Surrogate-model predictions

According to ML-r²SCAN+rVV10, Co2MnSi (111) [Fm-3m] on HfTe5 (010) [Cmcm] has a W_sep of 1.89 J m-2.
At the ML-r²SCAN+rVV10 level, Au (111) [Fm-3m] on Ti3Se4 (10-10) [P63/m] shows a W_sep of 1.5 J m-2.
At the ML-r²SCAN+rVV10 level, Pm-3m CoAl(111) on P4/nmm InBi(001) shows a W_sep of 2.75 J m-2.
At the ML-r²SCAN+rVV10 level, Zr5Te4 (110) [I4/m] on Ta (100) [Im-3m] shows a W_sep of 2.16 J m-2.
According to ML-r²SCAN+rVV10, Ti3AlC2 (0001) [P63/mmc] on Zr2Si (101) [I4/mcm] has a W_sep of 3.4 J m-2.
At the ML-r²SCAN+rVV10 level, C2/c NdB3O6(10-1) on Fm-3m CaS(100) shows a W_sep of 0.6 J m-2.
According to ML-r²SCAN+rVV10, Fm-3m Pd(100) on I4/mmm MoSi2(001) has a W_sep of 4.84 J m-2.
According to ML-r²SCAN+rVV10, InBi (001) [P4/nmm] on Gd2Ti2O7 (100) [Fd-3m] (remark: this method failed a lab check: work of separation) has a W_sep of 0.51 J m-2.
According to ML-r²SCAN+rVV10, IrAs3 (110) [Im-3] on CuAlTe2 (110) [I-42d] has a W_sep of 1.4 J m-2.
At the ML-r²SCAN+rVV10 level, I41/amd ScVO4(101) on Pnma CaSnO3(010) shows a W_sep of 1.45 J m-2.
According to ML-r²SCAN+rVV10, HfTe2 (0001) [P-3m1] on LaSb (100) [Fm-3m] has a W_sep of 0.5 J m-2.
According to ML-r²SCAN+rVV10, IrGe (011) [Pnma] on MoP (10-11) [P-6m2] has a W_sep of 2.99 J m-2.
At the ML-r²SCAN+rVV10 level, Pnnm NiSb2(101) on R-3m SrNiF6(11-20) (remark: this method failed a lab check: work of separation) shows a W_sep of 1.43 J m-2.
At the ML-r²SCAN+rVV10 level, ZrN (100) [Fm-3m] on RbCaF3 (110) [Pm-3m] (remark: this method failed a lab check: work of separation) shows a W_sep of 0.89 J m-2.
According to ML-r²SCAN+rVV10, Fm-3m PtSn2(111) on F-43m GaAs(110) (remark: this method failed a lab check: work of separation) has a W_sep of 0.71 J m-2.
According to ML-r²SCAN+rVV10, WC (10-10) [P-6m2] on WSe2 (0001) [P63/mmc] (remark: this method failed a lab check: work of separation) has a W_sep of 0.47 J m-2.
According to ML-r²SCAN+rVV10, Pd (111) [Fm-3m] on RuIn3 (001) [P42/mnm] (remark: this method failed a lab check: work of separation) has a W_sep of 2.89 J m-2.
According to ML-r²SCAN+rVV10, a Cu (111)/NiSi (210) stack (remark: this method has passed no lab check, and failed one on pairs that react) has a W_sep of 3.12 J m-2.
According to ML-r²SCAN+rVV10, MoSi2 (001) [I4/mmm] on La (0001) [P63/mmc] has a W_sep of 3.37 J m-2.
At the ML-r²SCAN+rVV10 level, R-3m SrSn2As2(0001) on P4/mmm CuAu(001) shows a W_sep of 1.5 J m-2.
At the ML-r²SCAN+rVV10 level, Fd-3m LaRu2(111) on P4/mmm FePt(101) shows a W_sep of 3.03 J m-2.
At the ML-r²SCAN+rVV10 level, Pt (100) [Fm-3m] on CoAl2O4 (110) [Fd-3m] (remark: this method failed a lab check: work of separation) shows a W_sep of 1.68 J m-2.
According to ML-r²SCAN+rVV10, RuO2 (100) [P42/mnm] on CsF (100) [Fm-3m] (remark: this method failed a lab check: work of separation) has a W_sep of 0.41 J m-2.
At the ML-r²SCAN+rVV10 level, SrTl (110) [Pm-3m] on Nb3Pt (110) [Pm-3n] shows a W_sep of 2.54 J m-2.